Estimates, from a fitted model

# ML-estimated forbidden gap [electron volts]; ML-estimated formation enthalpy [eV/atom]
In0.796Si0.199S0.995Ga0.01 is 2.01 -0.65
NaAl3Te5 is 2.39 -0.71
CdTe0.93Se0.07 is 1.44 -0.52
Ga2HgS3.2O0.8 is 2.72 -0.89
tetragonal Li2BaGeO4 [I-42m] is 5.62 -2.53
RbLa0.8Y0.2S2 is 3.74 -2.13
Nb2.4Ta0.6Br8 is 0.46 -1.10
Zn0.91Hg0.09Te is 1.79 -0.55
Nd5CdO8F is 4.44 -3.43
Mg2CdSeO6 is 4.32 -1.95
BaLi2Ge0.7Si0.3Se4 is 2.55 -1.33
OCl2 is 2.77 0.02
K10Ge4O13 is 4.71 -2.05
SrHg0.5Cd0.5SnS4 is 2.62 -1.05
KSbTe2 is 0.50 -0.56
ZnO0.89Te0.11 is 2.30 -1.65
Ca2.55Ba0.45Sb2 is 1.43 -1.15
CrNa0.8Se2Tl0.2 is 0.96 -0.88
CeSc0.99Cr0.01O3 is 3.22 -3.91
Zn0.7Mn0.3SiN2 is 3.94 -1.01
Li3(CoO2)2 is 1.66 -1.73
Na2In1.9Al0.1GeSe6 is 2.48 -0.80
Al0.75In0.25P is 2.40 -0.65
CdCu1.94Ag0.06SnSe4 is 0.94 -0.44